Surrogate-model predictions:

NaYHgF6 in P3, #143 | ML-DFT-r2SCAN | electron density of states mass: 0.59 m_e